These calculated values have been blurred a little, so none is exact

According to approximate HSE06, In occupying one Zn site and substitutional Cu on the Zn site on neighbouring sites in wurtzite ZnO (space group P63mc) has a pair binding energy at total charge 0 of 0.52 eV.

At the approximate HSE06 level, Mn on Ga's site next to Zn on Ga's site in wurtzite GaN shows a binding energy at E_F = the valence band's top of 1.09 eV.

At the approximate HSE06 level, Al substituting for Si and N occupying one O site side by side in low quartz (SiO2) shows a neutral-state association energy of 1.76 eV.

At the approximate HSE06 level, the S_Ge substitutional defect as a nearest neighbour of N at a site normally held by Ge in diamond-cubic Ge shows a binding energy (positive if they attract) (between neutral defects) of 2.31 eV.

According to approximate HSE06, one Zn atom in place of a host Al atom in the first coordination shell of substitutional Zn on the Al site in wurtzite AlN has a charge-conserving binding energy for Zn_Al(0) + Zn_Al(+1) → Zn_Al–Zn_Al(+1) of 0.41 eV.

According to approximate HSE06, a missing O atom beside the Al vacancy in α-Al2O3 (remark: v_Al can rearrange into a lower defect) has a binding energy with pair and constituents neutral of 7.75 eV.

According to approximate HSE06 hybrid DFT, Cl incorporated on the C sublattice next to vanadium incorporated on the Si sublattice in 4H-carborundum has a binding energy (positive if they attract) (Cl_C(+2) + vanadium_Si(-1) → Cl_C–vanadium_Si(+1)) of 1.96 eV.

According to approximate HSE06, a nearest-neighbor pair of a Li_i interstitial and lanthanum at a hafnium site in monoclinic HfO2 (space group P21/c) (remark: the host may rearrange around La_Hf(+1)) has a binding energy for La_Hf(+1) + Li_i(+1) → La_Hf–Li_i(+2) of 0.7 eV.

At the approximate HSE06 level, Sc on Hf's site next to Ti on Hf's site in Hf0.5Zr0.5O2 in hafnia's polar orthorhombic form, with Hf and Zr in alternate (001) planes (remark: the host may rearrange around Sc_Hf–Ti_Hf(+1)) shows an energy gain upon Sc_Hf(0) + Ti_Hf(+1) → Sc_Hf–Ti_Hf(+1) of 0.11 eV.

At the approximate HSE06 level, the Mg-on-C substitution and As substituting for C side by side in diamond (C) shows a binding energy (positive if they attract) (As_C(+1) + Mg_C(-2) → As_C–Mg_C(-1)) of 2.16 eV.

According to approximate HSE06, the nearest-neighbour pair of the V_As defect and C occupying one As site in zinc-blende GaAs (remark: v_As can rearrange into a lower defect) has a binding energy for E_F pinned at the valence band's top of 1.48 eV.

At the approximate HSE06 level, Si on B's site next to a vacancy of B in cubic BN shows a pair binding energy for a Fermi level at the valence band's top of 0.2 eV.

According to approximate HSE06, the 1NN complex of the Al_Si substitutional defect with the Ti_Hf substitutional defect in hafnon, HfSiO4 has a binding energy (attraction positive) for Al_Si(0) + Ti_Hf(0) → Al_Si–Ti_Hf(0) of 0.21 eV.

At the approximate HSE06 level, a Li interstitial beside Zn substituting for Ga in β-Ga2O3 shows a complex binding energy with E_F at mid-gap of 0.77 eV.

According to approximate HSE06, a Zn atom occupying a Ga site beside C replacing an As atom in In0.5Ga0.5As, with In and Ga in alternate (001) planes (the real alloy is mostly random) has a binding energy with the Fermi level at the valence band's top of -0.52 eV.

According to approximate HSE06, substitutional Ge on the Y sublattice paired with Si substituting for Y in cubic Y2O3 (space group Ia-3) (remark: the host may rearrange around Ge_Y–Si_Y(+4)) has a binding energy (Fermi level at the host's own trapped hole's level) of 0.85 eV.

According to approximate HSE06, the Al_Ge-H_i complex in quartz-type GeO2 has a binding energy (positive if they attract) (between neutral defects) of 5.05 eV.

According to approximate HSE06, a Nb atom occupying a Zr site beside N substituting for O in monoclinic ZrO2 (space group P21/c) (remark: N_O–Nb_Zr(+5) may not be converged) has a binding energy for N_O(+4) + Nb_Zr(+1) → N_O–Nb_Zr(+5) of -0.92 eV.

According to approximate HSE06, N on Si's site next to N on Si's site in diamond cubic Si (space group Fd-3m) has a neutral binding energy of 2.59 eV.

According to approximate HSE06, the Mg_In-Zn_In pair in bixbyite In2O3 (space group Ia-3) has a complex binding energy for total charge 0 of 1.11 eV.

According to approximate HSE06, interstitial O next to interstitial O in InGaZnO4 (space group P2/m) (an ordered alloy) has an energy released by the reaction O_i(0) + O_i(0) → O_i–O_i(0) of -0.2 eV.

At the approximate HSE06 level, the O_N substitutional defect as a nearest neighbour of a single N vacancy in beta-Si3N4 (space group P63/m) (remark: O_N–v_N(-2) has rearranged away from the named sites; the host may rearrange around O_N(-1)) shows a fixed-charge binding energy for O_N(-1) + v_N(-1) → O_N–v_N(-2) of 1.13 eV.

According to approximate HSE06, Cl on S's site next to P on S's site in 2H-MoS2 (space group P63/mmc) has a binding energy with pair and constituents neutral of 1.68 eV.

At the approximate HSE06 level, substitutional N on the O site as a nearest neighbour of a single F atom replacing O in anatase TiO2 (space group I41/amd) (remark: F_O–N_O(+8) may not be converged; the host may rearrange around N_O(+7); N_O(+7) may not be converged) shows a pair binding energy (F_O(+1) + N_O(+7) → F_O–N_O(+8)) of -1.2 eV.